Surrogate-model predictions

Crystal, Space group, System, Method, Remark, Result
4H-SiC, -, complex of Ru at a Si site and S at a C site, surrogate HSE06, shallow levels aren't counted, ε(+3/+2) above the valence band maximum 0.27 eV
HfZrO4, Pc, "complex of Ca at a Zr site and F in place of one O atom, an ordered alloy", ML-predicted HSE06, shallow levels aren't counted, +1/-1 ionization level above the VBM 1.04 eV
θ-Al2O3, -, N on O's site next to interstitial Cl, ML-HSE06, shallow levels aren't counted, ε(0/-1) referenced to the valence band edge 3.77 eV
α-GaN, -, Sc replacing a Ga atom next to interstitial N, surrogate HSE06, shallow levels aren't counted, position of the +1/0 level above the VBM 1.69 eV